Read every value below as a machine-learned estimate of what the stated method would give, not as a calculation or measurement. Some random noise has been added.

The surrogate r2SCAN functional places the relaxed separation work for Li(110)/TaN-ended ε-Fe2N-type Ta2N(-12-11) with C impurities at 1.4e15 cm⁻² between film and substrate (remark: not checked against measurements) at 2.5 J/m².
When the Pt(001)/fluorite-type SrF2(111) interface after the addition of Cr at a dose of 7.8e14 cm^-2 (remark: this method failed a lab check: a work of adhesion's change between two substrates) is treated with surrogate r2SCAN+rVV10, the interfacial work of separation is about 1.1 J/m².
With surrogate HSE06, the binding energy (separated minus paired, all defects neutral) for Mo at a site normally held by Al and the O_As substitutional defect on neighbouring sites in zinc-blende AlAs is 0.61 eV.
System: the B-on-Si substitution with one Cr atom in an interstitial position as its nearest neighbour in SiGe, ordered as zinc blende (the real alloy is random); functional: surrogate HSE06; complex binding energy (sum of the two neutral formation energies minus that of the neutral pair): about 1.6 eV.
For reference, the surrogate r2SCAN segregation energy (energy change on moving the dopant from inside the semiconductor to its most stable interface site) for B on the Si sublattice placed at the Pt2Si (ThH2 type)-on-SiGe(110) interface (remark: an idealized interface) is 0.3 eV.
Within surrogate HSE06, the association energy (energy released on pairing, with all species neutral) for a pair of adjacent defects in SrTiO3 (I4/mcm) comprising interstitial H and a single F interstitial comes to 3.7 eV.
The surrogate r2SCAN result for the relaxed work of separation (impurity left on the energetically preferred surface) of Cu(001) on B-ended TaB2(0001) (aluminium diboride structure) with 5.3e14 atoms/cm² of F between them (remark: not checked against measurements) is about 1.1 J/m².
